Calculated results with some random noise added

wurtzite AlN in P63mc, complex of calcium replacing an aluminum atom and a V_Al vacancy
functional: approximate HSE06
remark: Ca_Al–v_Al can rearrange into a lower defect; v_Al can rearrange into a lower defect
binding energy at E_F = mid-gap: -0.45 eV

zinc-blende InP, Be on In's site next to Se on P's site
functional: approximate HSE06
binding energy (positive if they attract) (between neutral defects): 1.68 eV

rhombohedral LaAlO3, N on O's site next to a vacancy of O
functional: approximate HSE06
binding energy (attraction positive) for N_O(-1) + v_O(+1) → N_O–v_O(0): -0.08 eV

4H-SiC, 1NN complex of Sc substituting for Si with a single B atom replacing C
functional: approximate HSE06
remark: B_C–Sc_Si can rearrange into a lower defect
energy gain upon B_C(0) + Sc_Si(0) → B_C–Sc_Si(0): 1.89 eV

HfZrO4 in Pc, 1NN complex of Si occupying one Hf site with an extra H atom between lattice sites, an ordered alloy
functional: approximate HSE06
equilibrium binding energy at mid-gap: 0.89 eV

bixbyite Y2O3, complex of a vacancy left by a missing O atom and Al on the Y sublattice at nearest-neighbour separation
functional: approximate HSE06
binding energy associated with Al_Y(0) + v_O(0) → Al_Y–v_O(0): 0.21 eV

InGaZnO4 in P2/m, H at an interstitial site immediately neighbouring the Zn-on-Ga substitution, an ordered alloy
functional: approximate HSE06
binding energy evaluated at mid-gap: 0.48 eV

silicon, Zn-on-Si substitution and a single Te atom replacing Si side by side
functional: approximate HSE06
binding energy of the neutral pair: 3.14 eV